Within ML-r²SCAN, Zr5Cu4 (#193) is found to have a bulk modulus of 117 GPa.
Ca2HfRuO6 (P21/c) was studied in ML-r²SCAN, where its bulk modulus equals 181 GPa.
Within ML-LDA, ZrU4Cu14Ag2Ru (#15) is found to have a bulk modulus of 158 GPa.
Within ML-r²SCAN, Y16CuAu3Se3S9 (#4) is found to have a bulk modulus of 84 GPa.